| Crystal | Symmetry | Case | Theory | Migration energy barrier [eV] |
|---|---|---|---|---|
| Zr9BiRhC2 | P6/mmm, hexagonal | C vacancy (Vac_C) diffusion, path: the easiest | ML-r2SCAN on a learned potential's paths | 2.80 |